Formula & Symmetry & Method & Result \\
\hline
Cu$_{7}$Ru$_{7}$Si$_{3}$W$_{4}$ (010) & Cm & ML-r²SCAN & surface energy 2.40 J/m² \\
LiNb4BiO12 & Cc & ML-HSE & electronic permittivity 5.13 \\
C$_{10}$H$_{7}$O$_{5}$W & P-1 & ML-HSE & estimated band gap 3.09 eV \\
Ba2GaAl3S8 & Pm & ML-r²SCAN & shear modulus 18.3 GPa \\